bismuth cadmium oxide Bi<sub>2</sub>CdO<sub>4</sub> (P2/c, no. 13) by ML-r2SCANh -> formation energy per atom -1.2 eV/atom
silver magnesium chromium sulfide Ag<sub>2</sub>MgCr<sub>4</sub>S<sub>8</sub> (R-3m, no. 166) by ML-r2SCAN -> formation energy per atom -1.0 eV/atom
LaIn<sub>5</sub>Sn<sub>3</sub>Bi<sub>5</sub> intermetallic (P4/mmm, no. 123) by ML-r2SCAN+rVV10 -> formation energy per atom -0.1 eV/atom
SnTe2 (P21/m) by ML-r2SCAN+rVV10 -> formation energy per atom -0.1 eV/atom